# Output of a DFT surrogate for known or invented materials (not simulated directly)

ML-r2SCAN with HSE06 band edges predicts that Te on Sb's site in Pa3Rh3Sb4 (I-43d) (in the growth that favours it most) (remark: further charges may be stable) has a formation energy ΔE<sub>f</sub> with the Fermi level at the center of the bandgap of 0.08 eV.